# Learned estimates of DFT results for known or invented materials (not first-principles results)

V3SiN (space group Cmcm), N diffusion via vacancies, path: the easiest
functional: ML-r2SCAN on a learned potential's paths
E_mig: 2.4 eV

Na2Sn4O9 (space group P-3c1), Sn diffusion via vacancies, ion charge: 2, path: the easiest
functional: ML-r2SCAN on a learned potential's paths
E_mig: 2.0 eV

GdAl3C3 (space group P6_3/mmc), Al diffusion via vacancies, path: the easiest
functional: ML-r2SCAN on a learned potential's paths
E_mig: 1.3 eV

SrLaSi4 (space group I-4m2), Si migration by the vacancy mechanism, path: the easiest
functional: ML-r2SCAN on a learned potential's paths
E_mig: 0.6 eV